Estimates from a network trained on simulations for real and hypothetical materials (not simulated directly).

## Cd3MgNa6Rb2Ge4O16 (P21/c)
ML-DFT-r2SCAN results
effective mass (holes): 8 m₀

## Cr3Pb5O12F (P63)
ML-r2SCAN+U results
effective mass (holes): 11 m₀

## Cs4NaLiAl6F24 (P21)
ML-DFT-r2SCAN results
effective mass (holes): 31 m₀

## Mg2IrH7 (R-3m)
ML-DFT-r2SCAN results
effective mass (holes): 1.8 m₀

## AlBiGeTe4 (I-4)
ML-r2SCAN+rVV10 results
effective mass (holes): 0.6 m₀

## MnCu2Te2 (R-3m)
ML-DFT-r2SCAN results
effective mass (holes): 0.4 m₀

## CuKAsS3 (C2/m)
ML-r2SCAN+rVV10 results
effective mass (holes): 1.8 m₀

## VNa6Cl8 (Fm-3m)
ML-r2SCAN+U+rVV10 results
effective mass (holes): 21 m₀